Formula & Theory & Interface energy [J/m²] \\
\hline
AlGaSb2(001)–CoGa interface & ML-DFT-r2SCAN & 0.75 \\
Pt3Ga on N-terminated diamond(001) & ML-DFT-r2SCAN & 3.89 \\
GaN(10-10)–Pt2Sn3 interface & ML-DFT-r2SCAN & 1.53 \\
Si(001)–Pd2As interface, with Er segregation & ML-DFT-r2SCAN & -0.45 \\
HfGe2 on β-Ga2O3(010) & ML-DFT-r2SCAN & -0.65 \\
BeTe(001)–Ti2Pd interface & ML-DFT-r2SCAN & 0.65 \\
CoGa3 on β-Ga2O3(100) & ML-DFT-r2SCAN & 1.40 \\
Ir2P on SiGe(110) & ML-DFT-r2SCAN & 0.19 \\